Estimated by a model fitted to DFT

1. alpha-gallium nitride, Hᵢ–Hf_Ga complex: ML-estimated hybrid DFT (HSE06) E_b (positive if bound) for Hf_Ga• + Hᵢ′ -> (Hf_Ga-Hᵢ)× 1.19 eV
2. beta-gallium oxide in C2/m, Cᵢ–In_Ga complex: ML-estimated hybrid DFT (HSE06) E_b (positive if bound) for In_Ga× + Cᵢ• -> (In_Ga-Cᵢ)• -0.07 eV
3. diamond cubic silicon in Fd3̄m, Feᵢ–Feᵢ complex: surrogate hybrid DFT (HSE06) E_b (positive if bound) for neutral pair from neutral constituents 0.35 eV
4. ordered Hf₀.₅Zr₀.₅O₂ in Pc, Lu_Hf–Ga_Hf complex, chemically ordered alloy: ML-predicted hybrid DFT (HSE06) E_b (positive if bound) for Ga_Hf× + Lu_Hf× -> (Ga_Hf-Lu_Hf)× 0.88 eV